# Surrogate-model predictions for materials that may not exist

compound; symmetry; theory; result
Ta2Ti12NbRh9; P4/mmm; ML-DFT-r2SCAN; ωp 3.61 eV
Ir5Pb6; Immm; ML-DFT-r2SCAN; ωp 2.99 eV
trigonal zirconium antimonide (Zr11Sb6); P-31m; ML-DFT-r2SCAN; ωp 2.37 eV
Pt3Ga2; P4/mmm; ML-DFT-r2SCAN; ωp 5.89 eV
monoclinic TaSbAs; C2/m; ML-DFT-r2SCAN; ωp 1.69 eV
orthorhombic Th-Sc-Zn-Au compound Th2Sc5Zn2Au4; Pnma; ML-DFT-r2SCAN; ωp 1.93 eV
Zr3Ta4SnO2; P1; an ML model of the bands' velocities (r²SCAN, with PBEsol's spin-orbit correction); ħω_p (r²SCAN) 2.63 eV
hexagonal yttrium copper antimonide (Y6CuSb2); P-62m; ML-DFT-r2SCAN; ωp 2.07 eV